Formula; Symmetry; System; Functional; Remark; Result
Zr₄UN; Imma, #74; -; ML-r2SCAN; -; resistivity at 300 K 84 μΩ cm
Y3Al5O12; Ia-3d; Zr on Y's site; ML-DD-RSH-CAM; further charges may be stable; transition level above valence band (+1/0) 6.11 eV